Machine-learning estimates for possibly hypothetical materials (not first-principles results):

Pt₃Sn (111) on KTaO₃ (110) (cubic perovskite type) | ML-r2SCAN+rVV10 with HSE06 band edges | n-type Schottky barrier height: 0.02 eV
Zr(0001) on HfSiO4(101) (zircon structure) | ML-r2SCAN+rVV10 with HSE06 band edges | n-type Schottky barrier height: 2.60 eV
Re (0001) on HfO₂ (111) (baddeleyite structure) | ML-r2SCAN+rVV10 with HSE06 band edges | n-type Schottky barrier height: 1.85 eV
Pd(001) on LiGaO2(010) (β-NaFeO2 structure) | ML-r2SCAN+rVV10 with HSE06 band edges | n-type Schottky barrier height: 2.13 eV
Sb (0001) on MgTiO₃ (0001) (ilmenite type) | ML-r2SCAN+rVV10 with HSE06 band edges | n-type Schottky barrier height: 2.99 eV
Rh (111) on ZrSiO₄ (100) (zircon type) | ML-r2SCAN+rVV10 with HSE06 band edges | n-type Schottky barrier height: 2.47 eV
Ni (111) on LiTaO₃ (112̄0) (lithium niobate type) | ML-r2SCAN+rVV10 with HSE06 band edges | n-type Schottky barrier height: 1.56 eV
Pt (111) on GeO₂ (0001) (quartz structure) | ML-r2SCAN+rVV10 with HSE06 band edges | n-type Schottky barrier height: 1.16 eV
Co (0001) on ThO₂ (110) (fluorite type) | ML-r2SCAN+rVV10 with HSE06 band edges | n-type Schottky barrier height: 2.95 eV
CoAl(110) on BaF2(111) (fluorite structure) | ML-r2SCAN+rVV10 with HSE06 band edges | n-type Schottky barrier height: 3.04 eV
Al₃Sc (111) on Li₃PO₄ (010) (lithiophosphate type) | ML-r2SCAN+rVV10 with HSE06 band edges | n-type Schottky barrier height: 3.66 eV
Na (110) on Y₂Si₂O₇ (111) (thortveitite type) | ML-r2SCAN+rVV10 with HSE06 band edges | n-type Schottky barrier height: 1.28 eV
Bi(0001) on MgCO3(10−14) (calcite structure) | ML-r2SCAN+rVV10 with HSE06 band edges | n-type Schottky barrier height: 2.72 eV
Zr (0001) on SnO₂ (100) (rutile type) | ML-r2SCAN+rVV10 with HSE06 band edges | n-type Schottky barrier height: -0.41 eV
Ni (111) on BaF₂ (111) (fluorite type) | ML-r2SCAN+rVV10 with HSE06 band edges | n-type Schottky barrier height: 3.40 eV
Pt₃Sn (111) on NaTaO₃ (120) (orthorhombic perovskite type) | ML-r2SCAN+rVV10 with HSE06 band edges | n-type Schottky barrier height: 0.64 eV